{"formula": "amorphous SiO2/HfO2 with a mixed-oxide dipole layer (75% Sr, 25% La)", "xc": "ML-r2SCAN", "remark": "a learned potential made the glass; this method failed a lab check; the HfO2 is largely crystalline", "ΔVT [V]": -1.059}